ML-r²SCAN+rVV10 with HSE06 band edges predicts that F-43m InSb(100) on Fm-3m ThO2(111) has a valence band offset (film relative to the substrate) of 3.62 eV. ML-r²SCAN+rVV10 with HSE06 band edges gives a trigonal Ge2Sb2Te5(0001)/trigonal Tm2O2S(0001) junction (remark: 4f levels left out) a valence band offset (film relative to the substrate) of 1.20 eV. ML-r²SCAN+rVV10 with HSE06 band edges predicts that a corundum-type Cr2O3(0001)/rhombohedral RbTmO2(0001) junction (remark: 4f levels left out) has a valence band offset (film relative to the substrate) of -1.90 eV. ML-r²SCAN+rVV10 with HSE06 band edges predicts that a tetragonal Ba2SnO4(001)/orthorhombic Ag2BaSnSe4(100) junction has a valence band offset (film relative to the substrate) of -1.17 eV. ML-r²SCAN+rVV10 with HSE06 band edges gives a tetragonal Bi2O2Te(112)/cubic Si(111) junction, coincidence cell 4 a valence band offset (film relative to the substrate) of -0.15 eV. ML-r²SCAN+rVV10 with HSE06 band edges predicts that an A-Nd2O3(0001)/cubic BaSnO3(100) junction, coincidence cell 3 (remark: 4f levels left out) has a valence band offset (film relative to the substrate) of 0.60 eV. ML-r²SCAN+rVV10 with HSE06 band edges gives a B1 KF(100)/trigonal Pd3P2S8(0001) junction a valence band offset (film relative to the substrate) of -0.79 eV. ML-r²SCAN+rVV10 with HSE06 band edges gives a t-ZrO2(100)/monoclinic Ga2O3(100) junction, coincidence cell 2 a valence band offset (film relative to the substrate) of 0.16 eV.